Surrogate-model predictions for materials that may not exist (not first-principles results).

The (100) surface of Zr2O3 in P-4m2 was studied in ML-r2SCAN, where its WF equals 3.0 eV.
Within ML-r2SCAN, a (101)-oriented HfFeB2 surface in Pnma, orthorhombic is found to have a WF of 3.3 eV.